Rough figures, taken from calculations and perturbed at random

crystal, symmetry, system, method, remark, result
ZrO2, P21/c, "Ta migration by the vacancy mechanism, monoclinic, on Zr's site, paired with a vacancy of Zr, charge -3", approximate r2SCAN, -, energy barrier for migration along [0 0 1] 3.22 eV
β-Ga2O3, C2/m, S on O's site next to interstitial Ga, approximate HSE06, at or just beyond a band edge in HSE06, E(-/+) - E_VBM 4.51 eV
silicon, -, (In_Si–In_Si) defect complex, approximate HSE06, -, binding energy of the complex for neutral defects (energy cost of separating the pair) 0.63 eV
monoclinic hafnium oxide, -, (Ti_Hf–V_O) defect complex, approximate HSE06, -, E(2-/-) - E_VBM 5.31 eV
diamond (carbon), -, (As_C–Be_C) defect complex, approximate HSE06, -, E(0/+) - E_VBM 1.59 eV
zircon-type hafnium silicate, -, "fluorine diffusing interstitially, -1 charge state", approximate r2SCAN, -, energy barrier for migration along [0 0 1] 0 eV
zinc oxide, -, "ruthenium diffusing interstitially, +2 charge state", approximate r2SCAN, "At the highest saddle the closed shell isn't the lowest electronic state; If the spin changes on the way, to 4 unpaired electrons, the barrier in r2SCAN in the smaller cell could be as low as 1.13 eV; If the spin changes on the way, to 2 unpaired electrons, the barrier in r2SCAN could be as low as 1.01 eV; If the spin changes on the way, to 2 unpaired electrons, the barrier in HSE06 could be as low as 1.35 eV", migration barrier in the (0 0 1) plane 1.43 eV
gallium nitride, -, (S_N–Zn_Ga) defect complex, approximate HSE06, -, binding energy of the complex for neutral defects (energy cost of separating the pair) 3.84 eV
aluminum nitride, -, (O_N–V_N) defect complex, approximate HSE06, -, binding energy of the complex for (O_N-V_N)^2- from O_N^- + V_N^- (energy cost of separating the pair) 2.09 eV
alpha-quartz SiO2, P3221, F on O's site next to interstitial H, approximate HSE06, -, binding energy of the complex for (F_O-H_i)^2+ from F_O^+ + H_i^+ (energy cost of separating the pair) -0.24 eV
Sc2O3, Ia-3, "Cu migration by the interstitial mechanism, bixbyite, charge +2, unpaired electrons: 1", approximate r2SCAN, -, migration barrier in all three dimensions 0.51 eV
indium phosphide, -, (N_P–O_P) defect complex, approximate HSE06, -, binding energy of the complex for EF at the CBM (energy cost of separating the pair) 0.16 eV
monoclinic ordered Hf0.5Zr0.5O2, "Pc, #7", "(Al_Zr–V_O) defect complex, atomically ordered alloy", approximate HSE06, -, binding energy of the complex for neutral defects (energy cost of separating the pair) 3.42 eV
alpha-quartz germanium dioxide, "P3121, #152", B_Ge defect, approximate HSE06, -, E(-/0) - E_VBM 2.34 eV
4H-silicon carbide, -, (Al_Si–Be_Si) defect complex, approximate HSE06, -, binding energy of the complex for (Al_Si-Be_Si)^0 from Al_Si^0 + Be_Si^0 (energy cost of separating the pair) 0.36 eV
gallium arsenide, -, (Cu_Ga–V_As) defect complex, approximate HSE06, -, E_CBM - E(-/+) 0.55 eV